Estimated by a model fitted to DFT

* KNbO3(010) (Amm2) covered by ZnGeP2(101) (I-42d): ML-r2SCAN+rVV10 work per unit area to separate the interface into two free surfaces 0.7 J/m2
* I4/mcm Cr5B3(101) on P63/mmc Tm(0001): ML-r2SCAN+rVV10 work per unit area to separate the interface into two free surfaces 4.3 J/m2
* Pd2Ge(11-21) (P-62m) covered by Mo(110) (Im-3m): ML-r2SCAN+rVV10 work per unit area to separate the interface into two free surfaces 3.7 J/m2
* CrSb(0001) (P63/mmc) covered by ZrW2(111) (Fd-3m): ML-r2SCAN+rVV10 work per unit area to separate the interface into two free surfaces 3.8 J/m2
* Sn(100)/IrO2(100) stack: ML-r2SCAN+rVV10 (remark: this method has passed no lab check, and failed one on pairs that react) reversible work per unit area to separate the interface into two free surfaces 2.3 J/m2
* LuNiSb(110) (F-43m) covered by SrMg2As2(10-11) (P-3m1): ML-r2SCAN+rVV10 work per unit area to separate the interface into two free surfaces 1 J/m2
* GaN(10-10) (P63mc) covered by LaRh(010) (Cmcm): ML-r2SCAN+rVV10 (remark: this method failed a lab check: work of separation) work per unit area to separate the interface into two free surfaces 1.9 J/m2
* I4/m Zr5Te4(110) on R-3m NaHoS2(10-14): ML-r2SCAN+rVV10 (remark: this method failed a lab check: work of separation) work per unit area to separate the interface into two free surfaces 0.8 J/m2
* Cu(111) (Fm-3m) covered by ScAs(100) (Fm-3m): ML-r2SCAN+rVV10 work per unit area to separate the interface into two free surfaces 1.9 J/m2
* CaSnO3(100) (Pnma) covered by KMgF3(110) (Pm-3m): ML-r2SCAN+rVV10 work per unit area to separate the interface into two free surfaces 2.1 J/m2
* Cu3Au(111)/ReO3(110) stack: ML-r2SCAN+rVV10 (remark: this method has passed no lab check, and failed one on pairs that react) reversible work per unit area to separate the interface into two free surfaces 0.8 J/m2
* ScN(100) (Fm-3m) covered by Xe(111) (Fm-3m): ML-r2SCAN+rVV10 work per unit area to separate the interface into two free surfaces 0.2 J/m2
* BN(0001) (P63/mmc) covered by Pt2Si3(0001) (P63/mmc): ML-r2SCAN+rVV10 (remark: this method failed a lab check: work of separation) work per unit area to separate the interface into two free surfaces 0.5 J/m2
* HoTl(110) (Pm-3m) covered by TaB2(10-11) (P6/mmm): ML-r2SCAN+rVV10 work per unit area to separate the interface into two free surfaces 2.5 J/m2
* NiTe2(0001) (P-3m1) covered by LaNi2(111) (Fd-3m): ML-r2SCAN+rVV10 work per unit area to separate the interface into two free surfaces 2 J/m2
* Sb2Te(0001) (P-3m1) covered by TiTc(111) (Pm-3m): ML-r2SCAN+rVV10 work per unit area to separate the interface into two free surfaces 3.5 J/m2
* Pm-3m ErMg(100) on I4/mcm Cr5B3(001): ML-r2SCAN+rVV10 work per unit area to separate the interface into two free surfaces 4.3 J/m2
* Pm-3m TiRu(100) on Fm-3m Ac(111): ML-r2SCAN+rVV10 work per unit area to separate the interface into two free surfaces 3.4 J/m2
* F-43m AgI(100) on I4/mmm Rb2HgO2(001): ML-r2SCAN+rVV10 work per unit area to separate the interface into two free surfaces 0.3 J/m2
* Ir(001)/α-cristobalite-type SiO2(111) stack: ML-r2SCAN+rVV10 (remark: this method failed a lab check: a work of adhesion's change between two substrates) reversible work per unit area to separate the interface into two free surfaces 1 J/m2
* SrMnO3(100) (Pm-3m) covered by Ni(100) (Fm-3m): ML-r2SCAN+rVV10 (remark: this method failed a lab check: work of separation) work per unit area to separate the interface into two free surfaces 3 J/m2
* Pb(001) on Ta2O5(110) (B-type pentoxide structure): ML-r2SCAN+rVV10 (remark: this method failed a lab check: a work of adhesion's change between two substrates) reversible work per unit area to separate the interface into two free surfaces 0.6 J/m2
* Cu3Sn(100) (Pmmn) covered by HfIr3(111) (Pm-3m): ML-r2SCAN+rVV10 work per unit area to separate the interface into two free surfaces 4 J/m2
* CaCrO4(110) (I41/amd) covered by LaMg2(111) (Fd-3m): ML-r2SCAN+rVV10 (remark: this method failed a lab check: work of separation) work per unit area to separate the interface into two free surfaces 3.3 J/m2
* R3m InSe(0001) on P-3m1 CaZn2P2(0001): ML-r2SCAN+rVV10 work per unit area to separate the interface into two free surfaces 0.4 J/m2
* Pm-3n V3Sb(100) on Pm-3m SrTl(111): ML-r2SCAN+rVV10 work per unit area to separate the interface into two free surfaces 2.1 J/m2
* BN(0001) (P63/mmc) covered by Ba2CaWO6(101) (I4/m): ML-r2SCAN+rVV10 work per unit area to separate the interface into two free surfaces 0.4 J/m2
* Mo2C(101) (Pbcn) covered by Ir4Si5(100) (P21/m): ML-r2SCAN+rVV10 work per unit area to separate the interface into two free surfaces 4 J/m2
* NbB2(10-11) (P6/mmm) covered by YSi(001) (Cmcm): ML-r2SCAN+rVV10 work per unit area to separate the interface into two free surfaces 2 J/m2
* LaMg3(100) (Fm-3m) covered by Y4C5(010) (Pbam): ML-r2SCAN+rVV10 work per unit area to separate the interface into two free surfaces 2 J/m2
* CaSnO3(010) (Pnma) covered by PtSb(10-11) (P63/mmc): ML-r2SCAN+rVV10 (remark: this method failed a lab check: work of separation) work per unit area to separate the interface into two free surfaces 1.2 J/m2
* C2/c SrSiO3(10-1) on C2/m HgCdO2(100): ML-r2SCAN+rVV10 work per unit area to separate the interface into two free surfaces 0.9 J/m2